Estimated by a model fitted to DFT

* NbC (100) covered by hexagonal YSi2 (10-11): ML-predicted r2SCAN+rVV10 ideal work of separation 1.4 J/m2
* I4/mmm MoSi2(110) on P63/mmc BaAgP(11-20): ML-predicted r2SCAN+rVV10 (remark: this method failed a lab check: work of separation) ideal work of separation 1.7 J/m2
* SrAgP (0001) covered by BP (100): ML-predicted r2SCAN+rVV10 ideal work of separation 1.3 J/m2
* AgScSe2 (10-14) covered by cubic ZnS (100): ML-predicted r2SCAN+rVV10 ideal work of separation 0.9 J/m2